At the ML-HSE06 level, zinc yttrium oxide (ZnY2O4) (#80) shows an estimated band gap of 4.35 eV.
At the ML-r²SCAN level, the (11-3) face of lithium yttrium neptunium telluride (Li2YNpTe4) (#10) shows a surface energy of 0.36 J/m².
At the ML-r2SCAN+rVV10 with HSE06 band edges level, cubic Tl2PtCl6(110) grown on orthorhombic CaSc2O4(001), coincidence cell 2 shows a valence offset (film less substrate) of -0.57 eV.
According to ML-RPBE, the (110) face of RhMg intermetallic (#221) has an adsorption energy of C by RPBE of 1.57 eV.
At the ML-r2SCAN+rVV10 with HSE06 band edges level, cubic Lu2Ti2O7(110) grown on cubic BP(110) shows a valence offset (film less substrate) of -2.84 eV.
At the ML-r2SCAN+rVV10, quasi-harmonic to first order level, BaLaCuThS5 (#69) shows a mean linear thermal expansion at 300 K by r2SCAN of 12.5 10⁻⁶/K.
At the ML-r2SCAN+rVV10 level, the (101) surface of Ra3GeO (I4/mcm) shows a surface energy of 0.56 J/m².
At the ML-r2SCAN+rVV10 level, amorphous Ga/Ge-doped ZnO (10 cation % Ga and 10 cation % Ge) (remark: a learned potential made the glass) shows a formation energy of -1.64 eV/atom.
According to ML-r²SCAN, a dilute Se solute in Ir (iridium) (#194) has a heat of solution from its element of 2.71 eV.
At the ML-r²SCAN level, a neutral missing Se atom in Ba2Ag2NiO2Se2 (#139) (Se-rich regime) shows a defect formation energy of 2.17 eV.
According to ML-r²SCAN, amorphous Si-doped Y2O3 (4 cation % Si) (remark: a learned potential made the glass) has a static dielectric constant of 17.8.
According to ML-r²SCAN, cesium lanthanum ruthenium hydride (CsLaRuH6) (#216) has a hole mass of 22.0 m_e.